NaCrNb2O7 in No. 5; ML-r²SCAN+U; predicted least direct gap: 2.7 eV
CaLaB2As2 in P-3m1; ML-r²SCAN; elastic constant (C13): 37 GPa
TiNb in Cmmm; ML-r²SCAN; width of hyperbolic range: 0.00 eV
HfMg4Al6Zn6Ge3 in No. 139; ML-r²SCAN; rms Fermi velocity: 7.2 ×10⁵ m/s
NiH10Ta4O16 in No. 2; ML-r²SCAN+U+rVV10; magnetisation: 0.06 T
CaY12Pt12O2 in P41212; ML-r²SCAN; cohesive energy with spin-orbit coupling: 5.9 eV/atom
Ba3Zn4Sn2Ti2 in No. 216; ML-r²SCAN; rms Fermi velocity: 2.1 ×10⁵ m/s
CdTa(BH4)H6 in No. 14; ML-r²SCAN; hole density of states mass: 2.5 m_e